Approximate values from a learned model for possibly hypothetical materials

| Crystal | Symmetry | Functional | Formation energy [eV atom⁻¹] |
|---|---|---|---|
| Sm4HoMg7Cu12 | P2/c | ML-PBEsol | -0.2 |